ML-DFT (r2SCAN) predicts that the (0001) face of Mn₂Co₄AlSi (manganese cobalt aluminum silicide) (#166) has a surface energy γ of 2.75 J m-2.
ML-r2SCAN+rVV10 predicts that the monolayer Bi₂Te₃/Mg(0001) interface has a Wad (unrelaxed) of 0.68 J m-2.
ML-r2SCAN+rVV10 predicts that monolayer MoSe2 on In(101) has a Wad (unrelaxed) of 0.44 J m-2.
an ML model of the study of a defect (r2SCAN, against HSE06's band edges, with one trapped carrier's self-interaction removed) predicts that the point defect Si_Al in ordered In₀.₂₅Al₀.₇₅P (#215) (remark: further charges may be stable) has a mid-gap defect formation energy in the most favourable chemical-potential limit of 0.06 eV.